cubic palladium (111)/monoclinic barium bismuthate (010) stack; ML-r2SCAN+rVV10 with HSE06 band edges (remark: this method failed a lab check); n-type barrier height: 0.1 eV
Nd5Si3C [P63/mcm]; ML-r2SCAN; formation energy from the elements: -0.6 eV/atom
NiGa2Si [P212121]; ML-r2SCAN; formation energy from the elements: -0.2 eV/atom
cubic lanthanum dihydride (111) with a trigonal silica (01-11) overlayer; ML-r2SCAN+rVV10 (remark: this method failed a lab check); work of separation per unit area: 2.2 J/m2
Cs2PTe5 [C2/m, no. 12]; ML-r2SCAN+rVV10 (remark: without LO-TO splitting); highest optical phonon frequency at Γ: 357 cm^-1
YNiRhB2C [I-4m2, no. 119]; ML-r2SCAN; predicted electronic band gap: 0.0 eV
CdNiPd3O8 [R-3m]; ML-r2SCAN+U; K_0: 103 GPa
KYCd4S6 [R-3m], temperature: 300; ML-r2SCAN; lattice contribution to the thermal conductivity at 300 K (directional average, single isotope per element, r2SCAN + BTE): 3 W/mK
Ra6Mn5O16 [P63/mmc, no. 194]; ML-r2SCAN+U (remark: without LO-TO splitting); highest optical phonon frequency at Γ: 740 cm^-1
Ag2CdGeO4 (010) [Pc, no. 7], from the bulk band edges; ML-r2SCAN; valence band maximum below the vacuum level: 5.9 eV
TaTc7Sn5As8 [I4/m]; ML-r2SCAN; plasma energy: 1.8 eV
MgCu2 on CdS(10-10); ML-r2SCAN; specific interfacial energy: -0.2 J/m2